* Li₂CdTiO₄ (P4₁22, No. 91), substitutional fluorine impurity at the oxygen site (F_{O}): ML-r²SCAN with HSE06 band edges (remark: further charges may be stable) (0/+) donor level above the valence band 3.6 eV
* Ge(111) contacted by Pt₃Pb: ML-r²SCAN with HSE06 band edges (remark: this method failed a lab check) n-type SBH 0.7 eV
* Cs2CuBr3 (Pnma), (100) surface, from the bulk band edges: ML-r²SCAN+rVV10 valence band maximum below the vacuum level 3.9 eV
* Cr(110) deposited on LaB₆(111) (calcium hexaboride type): ML-r²SCAN+rVV10 (remark: this method failed a lab check) work of separation W_sep 3.0 J m-2
* Sc₂SeSCl₂ (P2/c, No. 13): ML-r2SCAN meta-GGA formation energy -2.2 eV atom⁻¹
* Mg₂HgCdS₄ (Pmm2, No. 25): ML-r2SCAN meta-GGA shear modulus μ 18 GPa
* W(100) contact to 1L GaTe: ML-r²SCAN+rVV10 with HSE06 band edges (remark: this method failed a lab check) n-type SBH 1.2 eV
* interface of LaAl₀.₇₅Lu₀.₂₅O₃ with LaScO₃, coherently strained to (001)-oriented PbHf₀.₂₅Ti₀.₇₅O₃: an ML model of a dielectric-dependent hybrid with spin–orbit coupling (remark: this method failed a lab check) CBO (LaScO₃ relative to LaAl₀.₇₅Lu₀.₂₅O₃) 0.0 eV